Rough figures, taken from calculations and perturbed at random.

With the approximate HSE06 hybrid DFT functional, the E_bind (positive = bound) for neutral defects for a N substitutional neighboring a C substitutional in diamond-cubic Ge works out to 0.03 eV.
Q: What is the approximate HSE06 hybrid DFT E_bind (positive = bound) for neutral defects for Ga on Si's site next to S on Si's site in diamond cubic Si (Fd-3m)? A: 1.79 eV.
For an In-on-Zn substitution neighboring a Ga-on-Zn substitution in wurtzite ZnO (P6_3mc), the approximate HSE06 hybrid DFT E_bind (positive = bound) for neutral defects is -1.03 eV.
Approximate HSE06 hybrid DFT | a H interstitial neighboring an In-on-Hf substitution in baddeleyite-type HfO2 | E_bind (positive = bound) for neutral defects | about 5.2 eV
Note that the approximate HSE06 hybrid DFT E_bind (positive = bound) for neutral defects for a Zr-on-Al substitution neighboring a Zn-on-Al substitution in alpha-Al2O3 is 5.7 eV.
Our approximate HSE06 hybrid DFT estimate of the E_bind (positive = bound) for neutral defects for a vacant O site neighboring a Cl-on-O substitution in Cu2O (Pn-3m) is about 0.32 eV.
Here the E_bind (positive = bound) for neutral defects for a P-on-Si substitution neighboring a Be-on-Si substitution in 4H-SiC is given by approximate HSE06 hybrid DFT as 3.4 eV.
According to approximate HSE06 hybrid DFT, the E_bind (positive = bound) for neutral defects for a F-on-O substitution neighboring an Al-on-Y substitution in C-type Y2O3 equals 0.3 eV.
Note that the approximate HSE06 hybrid DFT E_bind (positive = bound) for neutral defects for a Zn-on-In substitution neighboring a N-on-O substitution in cubic In2O3 is 1.38 eV.
The predicted E_bind (positive = bound) for neutral defects for a Sc-on-Ga substitution neighboring an Al-on-Ga substitution in wurtzite GaN, using approximate HSE06 hybrid DFT, is about 0.0 eV.
Question: For an O-on-S substitution neighboring a N-on-S substitution in tungstenite (WS2) (P6_3/mmc) (remark: N_S–O_S(0) has its parts in two layers), what is the E_bind (positive = bound) for neutral defects in approximate HSE06 hybrid DFT? Answer: about -0.04 eV.
For a H interstitial neighboring a F interstitial in InGaZnO4 (P2/m, an ordered alloy) (remark: F_i can rearrange into a lower defect), the approximate HSE06 hybrid DFT E_bind (positive = bound) for neutral defects is 2.77 eV.
The approximate HSE06 hybrid DFT value of the E_bind (positive = bound) for neutral defects for a Li-on-Al substitution neighboring a Ca-on-Al substitution in wurtzite AlN (P6_3mc) is about 1.14 eV.
